Estimates from a network trained on simulations for real and hypothetical materials (not simulated directly)

crystal	symmetry	system	functional	remark	result
RuO(PO$_{4}$)	C2/c, No. 15	-	ML-r2SCAN	-	bulk modulus 91 GPa
In$_{0.1875}$Ga$_{0.8125}$As$_{0.25}$Sb$_{0.75}$/AlAs$_{0.25}$Sb$_{0.75}$ grown on AlSb(110)	-	-	ML-HSE06 + SOC	this method failed a lab check	hole barrier from the first layer into the second 0.44 eV
BL TiCl$_{3}$ (SG #151)	-	-	ML-r2SCAN+rVV10	this method failed a lab check	work of separation 0.187 J/m²
Ti$_{3}$Sb gate on a-SiO$_{2}$	-	-	ML-r2SCAN	a learned potential made the glass	unrelaxed work of separation 0.82 J/m²
amorphous Al80B9La7Si4 oxide	-	-	ML-r2SCAN	a learned potential made the glass	static dielectric constant 9.1
ordered In$_{0.25}$Ga$_{0.75}$P	P$\bar{4}$3m, No. 215	-	ML-r2SCAN	-	mean linear thermal expansion at 300 K 5.4 ppm/K
Y$_{2}$PTe	R$\bar{3}$m, No. 166	-	ML-r2SCAN+rVV10	-	plasma frequency 3.98 eV
monolayer BiOI on AuAl2(111)	-	-	ML-r2SCAN+rVV10	-	unrelaxed work of separation 0.34 J/m²
crystalline Nb$_{3}$Re gate on a-Al$_{2}$O$_{3}$	-	-	ML-r2SCAN	a learned potential made the glass	unrelaxed work of separation 3.09 J/m²
Ni$_{4}$Be$_{2}$Zn$_{2}$Si	I4mm, No. 107	-	ML-r2SCAN	-	shear modulus 70 GPa
As2Te3	R-3m	interstitial Ca	an ML model of the study of a defect (r2SCAN+rVV10, against HSE06's band edges)	further charges may be stable	defect's formation energy in mid-gap, under the growth that favours it 2.02 eV
Zr2TiO3N2	Cmc21	(110) surface	ML-r2SCAN	-	ionization energy 5.78 eV
La$_{2}$SnGe$_{2}$ (201) surface	P4/mbm, No. 127	-	ML-r2SCAN	-	work function 3.47 eV
Rb$_{2}$Sb$_{4}$O$_{11}$	C2/m, No. 12	O vacancy diffusion, ion charge: 2, path: the easiest	ML-HSE06 on a learned potential's paths	-	migration barrier 0.93 eV
film of ZrSi$_{2}$(021) [Cmcm] on InGaN$_{2}$(100) [Pmc2$_{1}$] [wurtzite (11-20)]	-	-	ML-r2SCAN+rVV10 with HSE06 band edges	this method failed a lab check	electron barrier -0.24 eV
Cr$_{2}$MnIrN	Pmm2, No. 25	-	ML-r2SCAN	without LO-TO splitting	top optical phonon 622 cm-1